# Values estimated by a neural network for real and hypothetical materials

Task: estimate the ML-r2SCAN result for C2 Ta2 W1 [P4/nmm].
Answer: rigidity modulus 196 GPa

Q: What does ML-r2SCAN+U give for PbCr2SO8 [Cmmm]?
A: The rigidity modulus is 102 GPa.

Q: What does ML-r2SCAN give for H2 O5 Zr2 [P21/c]?
A: The rigidity modulus is 56 GPa.

Task: estimate the ML-r2SCAN result for Al2 Cu5 Sc1 [P4/mmm].
Answer: rigidity modulus 48.6 GPa

Task: estimate the ML-r2SCAN result for Lu1 N2 Pt6 Sn1 [Fm-3m].
Answer: rigidity modulus 42.3 GPa

Q: What does ML-r2SCAN give for Hf2CuSi4 [Cmcm]?
A: The rigidity modulus is 100 GPa.

Q: What does ML-r2SCAN give for Al11 Co2 Fe1 Mg15 Sc18 [P21/m]?
A: The rigidity modulus is 40.0 GPa.

Task: estimate the ML-r2SCAN result for Ca2 Ge2 La2 O9 [P21/c].
Answer: rigidity modulus 43.1 GPa

Q: What does ML-r2SCAN give for Pd2 Sn1 Ti3 [Pmm2]?
A: The rigidity modulus is 47.5 GPa.

Task: estimate the ML-r2SCAN result for Al4 Pt3 Ru1 Y2 [P-4m2].
Answer: rigidity modulus 40.0 GPa

Task: estimate the ML-r2SCAN result for B1 Nd2 Ru1 Te5 Ti4 [P-4m2].
Answer: rigidity modulus 40.5 GPa

Q: What does ML-r2SCAN+rVV10 give for Al1 H1 O4 Si1 [P21/c]?
A: The rigidity modulus is 139 GPa.